S impurity in W at T = 450 K by ML-r2SCAN meta-GGA => free energy of solute segregation to grain boundaries -2.94 eV
MgGd₂O₄ in P2₁/m by ML-r2SCAN meta-GGA => electronic contribution to the dielectric constant from r2SCAN 3.85
amorphous Si59B24Sr17 oxide by ML-r²SCAN with HSE06's shift (remark: a learned potential made the glass; this method failed a lab check) => estimated Tauc gap 6.86 eV
Pt₁₁AgNb₃Ta₁₅ in P4mm by ML-DFT (PBEsol) => electrical resistivity at 300 K 25.8 μΩ-cm